{"compound": "single-layer PdSe2 contacted by Ti(10-11)", "method": "ML-r2SCAN+rVV10 with HSE06 band edges", "remark": "this method failed a lab check", "electron barrier [eV]": 1.2}
{"compound": "monolayer ZrNCl on Ni(111)", "method": "ML-r2SCAN+rVV10 with HSE06 band edges", "remark": "this method failed a lab check", "electron barrier [eV]": 0.2}
{"compound": "single-layer Bi2Se3 contacted by Al(100)", "method": "ML-r2SCAN+rVV10 with HSE06 band edges", "remark": "this method failed a lab check", "electron barrier [eV]": -0.8}
{"compound": "single-layer SnSe contacted by NiSi2(111)", "method": "ML-r2SCAN+rVV10 with HSE06 band edges", "remark": "this method failed a lab check", "electron barrier [eV]": 0.8}
{"compound": "monolayer HfS2 on Rh(110)", "method": "ML-r2SCAN+rVV10 with HSE06 band edges", "remark": "this method failed a lab check", "electron barrier [eV]": 0.6}
{"compound": "single-layer HfSe2 contacted by Pt3Sn(111)", "method": "ML-r2SCAN+rVV10 with HSE06 band edges", "remark": "this method failed a lab check", "electron barrier [eV]": 0.3}
{"compound": "single-layer phosphorene contacted by Ti2CCl2", "method": "ML-r2SCAN+rVV10 with HSE06 band edges", "remark": "this method failed a lab check", "electron barrier [eV]": 0.8}
{"compound": "single-layer HfS2 contacted by Pt3Sn(111)", "method": "ML-r2SCAN+rVV10 with HSE06 band edges", "remark": "this method failed a lab check", "electron barrier [eV]": 0.4}